ML estimates for known or invented materials (not calculations)

formula  space group  theory  average imaginary part of the interband relative permittivity (800–2500 nm)
Sr₃La₃MgSb₈Pd₉  R3m  ML-r2SCAN+rVV10  18.3
CaInN₄  I4₁md  ML-r2SCAN+U  13.5
Sr₃OAl₈  P3m1  ML-r2SCAN  45.5
Zn₂Rh₃Sn₂  R3m  ML-r2SCAN  27.4